# Properties predicted by machine learning for known or invented materials

Within ML-DFT (r2SCAN), Cs₂Al₂Sb₂O₇ in No. 164 is found to have an estimated least direct gap of 4.19 eV. BaGdCuSe₂S in No. 63 was studied in ML-hybrid DFT (HSE06), where its estimated least direct gap equals 2.15 eV. Within ML-hybrid DFT (HSE06), YSc₃C₃ in No. 198 is found to have an estimated least direct gap of 1.32 eV. BaCaSeS in No. 186 was studied in ML-hybrid DFT (HSE06), where its estimated least direct gap equals 3.43 eV. Within ML-DFT (r2SCAN), Na2TiF5 in P21/c is found to have an estimated least direct gap of 1.27 eV. Within ML-DFT (r2SCAN), K₃ScRhF₉ in No. 63 is found to have an estimated least direct gap of 2.42 eV. C₂H₉GeNO in No. 62 was studied in ML-r2SCAN+U, where its estimated least direct gap equals 4.22 eV. Within ML-r2SCAN+rVV10, Cs₂In₃Cl₅ in No. 12 is found to have an estimated least direct gap of 2.37 eV. Within ML-hybrid DFT (HSE06), C₂₈H₂₈Cl₆Fe₂F₄O₂S₂ in No. 2 is found to have an estimated least direct gap of 3.59 eV. Within ML-hybrid DFT (HSE06), LiPbBiO₃ in No. 11 is found to have an estimated least direct gap of 2.98 eV. Within ML-hybrid DFT (HSE06), Cs6Ni2O5 in Cm is found to have an estimated least direct gap of 3.35 eV. Within ML-hybrid DFT (HSE06), BaGa₁₈H₂₀O₂ in No. 8 is found to have an estimated least direct gap of 2.67 eV. Within ML-hybrid DFT (HSE06), TaSn6H4Cl5O3 in C2/c is found to have an estimated least direct gap of 2.28 eV. Bi₂UO₆ in No. 164 was studied in ML-hybrid DFT (HSE06), where its estimated least direct gap equals 3.00 eV. LiMnTlF6 in P42nm was studied in ML-hybrid DFT (HSE06), where its estimated least direct gap equals 2.33 eV. Within ML-hybrid DFT (HSE06), Be₄(Te₄O₁₃)(TeO₄)(Te₂O₇) in No. 2 is found to have an estimated least direct gap of 2.98 eV. Li₁₈H₃Br₂N₃Cl₄ in No. 3 was studied in ML-DFT (r2SCAN), where its estimated least direct gap equals 3.19 eV. GeSeSO5 in P61 was studied in ML-r2SCAN+U, where its estimated least direct gap equals 4.44 eV. Within ML-r2SCAN+U, Ni₃NbO₆ in No. 13 is found to have an estimated least direct gap of 0.66 eV. Within ML-hybrid DFT (HSE06), ZnIn₂P₂S in No. 2 is found to have an estimated least direct gap of 1.69 eV. Within ML-r2SCAN+U, MgScCrO₄ in No. 15 is found to have an estimated least direct gap of 3.37 eV. In₃CrF₆ in No. 31 was studied in ML-r2SCAN+U, where its estimated least direct gap equals 1.75 eV. Within ML-hybrid DFT (HSE06), Sc₂(TeO₃)₃ in No. 176 is found to have an estimated least direct gap of 5.30 eV. Within ML-SCAN, Na₉GeH₁₂Au₂ in No. 19 is found to have an estimated least direct gap of 1.34 eV.